In place of calculations or measurements, all entries below give a machine-learned model's estimate of what the named method would yield. Some random noise has been added.

For a system consisting of a substitutional oxygen impurity adjacent to a sulfur interstitial in elemental silicon-I, the surrogate HSE06 binding energy (neutral pair from neutral constituents, energy cost of separating the pair) is about 3.07 eV.
For W-terminated CuAl2-structured W2B(001) coated with Bi(0001), with 1.3e15 atoms/cm² of hydrogen at the boundary (remark: not checked against measurements), the interfacial work of separation expected from surrogate r2SCAN is 0.6 J m-2.
For the binding energy of the complex for neutral defects (positive means attraction) for the vacancy–cadmium complex (V_{Sn}–Cd_{Sn}) in rutile tin dioxide, the surrogate HSE06 value is -0.3 eV.
Applied to the Cu(001)-on-V-terminated 211 MAX-structured V2AlC(0001) interface carrying an amount of fluorine equivalent to 0.62 ML (remark: not checked against measurements), surrogate r2SCAN gives the relaxed work of adhesion as 0.40 J m-2.
Q: What is the surrogate r2SCAN interface segregation energy (referenced to the dopant inside the semiconductor, negative if the best interface site attracts it) for a single sulfur atom replacing Si at the amorphous Nb0.9Ti0.1O2.45/SiGe(100) interface (remark: an idealized interface; a learned potential made the glass)? A: -1.6 eV.
As for Rh(111) on lithium niobate-structured LiNbO3(11-20) with 2.4e14 boron atoms per square centimetre where the two meet (remark: this method failed a lab check: a work of adhesion's change between two substrates), the impurity-modified work of separation with surrogate r²SCAN+rVV10 comes out at 1.3 J m-2.
[surrogate r2SCAN] The energy of segregation (dopant at the optimal interface site minus dopant in the semiconductor) for the MoNi4 (relaxed from COD 1523776)/Ge(100) interface with a single aluminum atom replacing Ge (remark: an idealized interface) is about -1.1 eV.
